Surrogate-model predictions

estimated HSE06 hybrid DFT run on monoclinic HfO2, carbon-on-hafnium substitution complexed with a tantalum-on-hafnium substitution (CHf–TaHf) (remark: shallow levels aren't counted) finished: transition level ε(4-/5-) measured from the VBM = 5.56 eV